# Machine-learning estimates for materials that may not exist (not simulated directly)

* amorphous As₃₇Se₅S₅₈ (at.%): ML-r2SCAN+D3 (remark: a learned potential made the glass) formation energy -0.04 eV per atom
* amorphous Ga8Si12S48Se32: ML-r2SCAN+D3 (remark: a learned potential made the glass) formation energy -0.26 eV per atom
* amorphous As26Sb7Ga6Se50Te11: ML-r2SCAN+D3 (remark: a learned potential made the glass) formation energy -0.10 eV per atom
* amorphous Ga28Ge72: ML-r2SCAN+D3 (remark: a learned potential made the glass) formation energy -0.26 eV per atom
* amorphous Ga₀.₈₃Y₀.₁₇O₁.₁₁N₀.₂₆: ML-DFT-r2SCAN (remark: a learned potential made the glass) formation energy -2.15 eV per atom
* amorphous Ge₄₉As₇Te₁₄Se₃₀ (at.%): ML-r2SCAN+D3 (remark: a learned potential made the glass) formation energy -0.02 eV per atom
* amorphous Sn₃₆Si₁₈Se₃₄S₁₂ (at.%): ML-r2SCAN+D3 (remark: a learned potential made the glass) formation energy -0.19 eV per atom
* amorphous (Al₂O₃)₀.₄₂₄(SiO₂)₀.₄₈₅(La₂O₃)₀.₀₉₁: ML-DFT-r2SCAN (remark: a learned potential made the glass) formation energy -3.15 eV per atom
* amorphous Sb29Ga8S63: ML-r2SCAN+D3 (remark: a learned potential made the glass) formation energy -0.28 eV per atom
* amorphous Si₃₅Te₅₆Se₉ (at.%): ML-r2SCAN+D3 (remark: a learned potential made the glass) formation energy -0.04 eV per atom
* amorphous Ga₁₅Ge₃₈Sb₁₃Te₃₄ (at.%): ML-r2SCAN+D3 (remark: a learned potential made the glass) formation energy -0.04 eV per atom
* amorphous Si₀.₄₆La₀.₄₁Ta₀.₁₃O₀.₉₃N₀.₆₂: ML-DFT-r2SCAN (remark: a learned potential made the glass) formation energy -2.49 eV per atom
* amorphous (SiO₂)₀.₅₁₅(Y₂O₃)₀.₁₇(MgO)₀.₃₁₆: ML-DFT-r2SCAN (remark: a learned potential made the glass) formation energy -3.21 eV per atom
* amorphous (Ta₂O₅)₀.₂₉₅(SiO₂)₀.₅₃₇(TiO₂)₀.₁₂₁(Y₂O₃)₀.₀₄₇: ML-DFT-r2SCAN (remark: a learned potential made the glass) formation energy -3.00 eV per atom
* amorphous (Al₂O₃)₀.₂₈₁(La₂O₃)₀.₂(SiO₂)₀.₃₇(TiO₂)₀.₁₄₈: ML-DFT-r2SCAN (remark: a learned potential made the glass) formation energy -3.28 eV per atom
* amorphous Si₀.₈₇Al₀.₁₃O₁.₃₆N₀.₃₈: ML-DFT-r2SCAN (remark: a learned potential made the glass) formation energy -2.44 eV per atom
* amorphous Ge₀.₈₂Ta₀.₀₉Sc₀.₀₉O₁.₀₂N₀.₆₅: ML-DFT-r2SCAN (remark: a learned potential made the glass) formation energy -1.63 eV per atom
* amorphous Si₂₄Se₇₆ (at.%): ML-r2SCAN+D3 (remark: a learned potential made the glass) formation energy -0.27 eV per atom
* amorphous Si44Al30La26 oxide: ML-DFT-r2SCAN (remark: a learned potential made the glass) formation energy -3.22 eV per atom
* amorphous Si₀.₈Al₀.₁₃Ti₀.₀₇O₁.₁₁N₀.₅₅: ML-DFT-r2SCAN (remark: a learned potential made the glass) formation energy -2.24 eV per atom
* amorphous Si₀.₃₈Sc₀.₃₇La₀.₂₅O₁.₀₁N₀.₄₅: ML-DFT-r2SCAN (remark: a learned potential made the glass) formation energy -2.78 eV per atom
* amorphous Ge30Ga18S52: ML-r2SCAN+D3 (remark: a learned potential made the glass) formation energy -0.36 eV per atom
* amorphous As₂₁Te₇₉ (at.%): ML-r2SCAN+D3 (remark: a learned potential made the glass) formation energy 0.12 eV per atom
* amorphous Ge₁₀Te₃Se₆₉S₁₈ (at.%): ML-r2SCAN+D3 (remark: a learned potential made the glass) formation energy 0.00 eV per atom
* amorphous Al53Si34Sc13 oxide: ML-DFT-r2SCAN (remark: a learned potential made the glass) formation energy -3.12 eV per atom
* amorphous Ga₅Ge₃₈Si₁₅Te₂₅S₁₇ (at.%): ML-r2SCAN+D3 (remark: a learned potential made the glass) formation energy -0.05 eV per atom
* amorphous Si53Y18Al18Ti11 oxynitride with 36% N: ML-DFT-r2SCAN (remark: a learned potential made the glass) formation energy -2.42 eV per atom
* glassy Al2O3-Sc2O3-SiO2 (36.3 mol% Sc2O3 and 23 mol% SiO2, balance Al2O3): ML-DFT-r2SCAN (remark: a learned potential made the glass) formation energy -3.32 eV per atom
* amorphous (La₂O₃)₀.₃₉₆(Al₂O₃)₀.₃₀₆(SiO₂)₀.₁₉₈(Ta₂O₅)₀.₀₉₉: ML-DFT-r2SCAN (remark: a learned potential made the glass) formation energy -3.40 eV per atom
* amorphous Sc₀.₆₈Ta₀.₃₂O₁.₁₇N₀.₄₃: ML-DFT-r2SCAN (remark: a learned potential made the glass) formation energy -2.68 eV per atom
* amorphous Ge₂₆Te₅₆Se₁₈ (at.%): ML-r2SCAN+D3 (remark: a learned potential made the glass) formation energy 0.01 eV per atom
* amorphous Y₁₂Ge₁₀As₁₈Te₆₀ (at.%): ML-r2SCAN+D3 (remark: a learned potential made the glass) formation energy -0.13 eV per atom